# Approximate values from a learned model for known or invented materials

Q: What does ML-HSE06 with spin–orbit coupling give for the junction between Ge0.28125Si0.71875 and Ge0.8125Si0.1875, (001) orientation, at the in-plane lattice constant of In0.5625Ga0.4375P (remark: this method failed a lab check)?
A: The hole barrier from the first layer into the second is -0.31 eV.

Q: What does ML-r²SCAN give for rubidium hexafluorohafnate (Rb2HfF6) (space group P21, monoclinic)?
A: The predicted band gap is 7.64 eV.

Q: What does ML-r²SCAN give for Ti3Mn25In2Pt10 (space group P-1, triclinic)?
A: The bulk modulus is 117 GPa.

Task: estimate the ML-r²SCAN+rVV10 result for LaMg3(111) [Fm-3m] with a ScPtSb(110) [F-43m] overlayer, lattice match 3 (remark: this method failed a lab check).
Answer: work of separation 2.13 J/m²